Formula; Method; Remark; Result
amorphous Y0.9Si0.1O1.55 deposited on SiGe3; ML-r2SCAN with hybrid band edges; "a learned potential made the glass; this method failed a lab check"; CBO (Y0.9Si0.1O1.55 minus SiGe3) 2.41 eV
amorphous Ti0.9Sc0.1O1.95 deposited on GaAs; ML-r2SCAN with hybrid band edges; "a learned potential made the glass; this method failed a lab check"; CBO (Ti0.9Sc0.1O1.95 minus GaAs) 0.63 eV
amorphous AlSmO3 deposited on SiGe; ML-r2SCAN with hybrid band edges; "a learned potential made the glass; this method failed a lab check; 4f levels left out"; CBO (AlSmO3 minus SiGe) 2.25 eV
amorphous Hf2Y2Se7 deposited on 4H-SiC; ML-r2SCAN with hybrid band edges; "a learned potential made the glass; this method failed a lab check"; CBO (Hf2Y2Se7 minus 4H-SiC) 0.16 eV
amorphous Zr0.6Ta0.4O2.2 deposited on ML MoS2; ML-r2SCAN with hybrid band edges; "a learned potential made the glass; this method failed a lab check"; CBO (Zr0.6Ta0.4O2.2 minus MoS2) 1.48 eV
amorphous Ga0.7Sc0.3O1.5 deposited on GaN; ML-r2SCAN with hybrid band edges; "a learned potential made the glass; this method failed a lab check"; CBO (Ga0.7Sc0.3O1.5 minus GaN) 0.85 eV
amorphous Be0.9Sc0.1O1.05 deposited on GaN; ML-r2SCAN with hybrid band edges; "a learned potential made the glass; this method failed a lab check"; CBO (Be0.9Sc0.1O1.05 minus GaN) 2.91 eV
amorphous AsN0.24O2.14 deposited on 4H-SiC; ML-r2SCAN with hybrid band edges; "a learned potential made the glass; this method failed a lab check"; CBO (As1O2.14N0.24 minus 4H-SiC) 0.77 eV
amorphous Y0.7Nb0.3O1.8 on InGaP2; ML-r2SCAN with hybrid band edges; "a learned potential made the glass; this method failed a lab check"; CBO (Y0.7Nb0.3O1.8 minus InGaP2) 1.36 eV
amorphous Nb0.5Sc0.5O1.22N0.52 on GaN; ML-r2SCAN with hybrid band edges; "a learned potential made the glass; this method failed a lab check"; CBO (Nb0.5Sc0.5O1.22N0.52 minus GaN) 0.44 eV
amorphous Al2Sn2O7 deposited on ML MoS2; ML-r2SCAN with hybrid band edges; "a learned potential made the glass; this method failed a lab check"; CBO (Al2Sn2O7 minus MoS2) -0.34 eV
amorphous Al0.8Tm0.2O1.5 deposited on GaN; ML-r2SCAN with hybrid band edges; "a learned potential made the glass; this method failed a lab check; 4f levels left out"; CBO (Al0.8Tm0.2O1.5 minus GaN) 2.33 eV
amorphous Ho2O3 on InGaAs2; ML-r2SCAN with hybrid band edges; "a learned potential made the glass; this method failed a lab check; 4f levels left out"; CBO (Ho2O3 minus InGaAs2) 2.44 eV
amorphous Al2Hf2O7 deposited on InSb; ML-r2SCAN with hybrid band edges; "a learned potential made the glass; this method failed a lab check"; CBO (Al2Hf2O7 minus InSb) 3.45 eV
amorphous Be2Ga2O5 on GaAs; ML-r2SCAN with hybrid band edges; "a learned potential made the glass; this method failed a lab check"; CBO (Be2Ga2O5 minus GaAs) 1.05 eV
amorphous Ho0.6Sc0.4O1.5 on GaN; ML-r2SCAN with hybrid band edges; "a learned potential made the glass; this method failed a lab check; 4f levels left out"; CBO (Ho0.6Sc0.4O1.5 minus GaN) 1.49 eV
amorphous Al0.8B0.2O1.5 on InGaAs2; ML-r2SCAN with hybrid band edges; "a learned potential made the glass; this method failed a lab check"; CBO (Al0.8B0.2O1.5 minus InGaAs2) 3.48 eV
amorphous B0.7Ta0.3O1.8 deposited on ML WSe2; ML-r2SCAN with hybrid band edges; "a learned potential made the glass; this method failed a lab check"; CBO (B0.7Ta0.3O1.8 minus WSe2) 0.80 eV
amorphous Zn0.8Si0.2O1.2 deposited on Si; ML-r2SCAN with hybrid band edges; "a learned potential made the glass; this method failed a lab check"; CBO (Zn0.8Si0.2O1.2 minus Si) -0.24 eV
amorphous Al0.7Mg0.3N1.8 deposited on InAs; ML-r2SCAN with hybrid band edges; "a learned potential made the glass; this method failed a lab check"; CBO (Al0.7Mg0.3N1.8 minus InAs) 2.30 eV
amorphous Mg0.5P0.5O1.5N0.17 deposited on 3C-SiC; ML-r2SCAN with hybrid band edges; "a learned potential made the glass; this method failed a lab check"; CBO (Mg0.5P0.5O1.5N0.17 minus 3C-SiC) 3.74 eV
amorphous Tm0.6Sn0.4O1.7 deposited on 4H-SiC; ML-r2SCAN with hybrid band edges; "a learned potential made the glass; this method failed a lab check; 4f levels left out"; CBO (Tm0.6Sn0.4O1.7 minus 4H-SiC) -0.89 eV
amorphous Nb0.6P0.4O2.5 deposited on GaN; ML-r2SCAN with hybrid band edges; "a learned potential made the glass; this method failed a lab check"; CBO (Nb0.6P0.4O2.5 minus GaN) 1.25 eV
amorphous Dy2O3 deposited on Ge; ML-r2SCAN with hybrid band edges; "a learned potential made the glass; this method failed a lab check; 4f levels left out"; CBO (Dy2O3 minus Ge) 2.37 eV